{"formula": "Ba3ZnO", "sg": "Pm-3m", "case": "(211) surface", "xc": "ML-PBEsol", "work function φ [eV]": 2.3}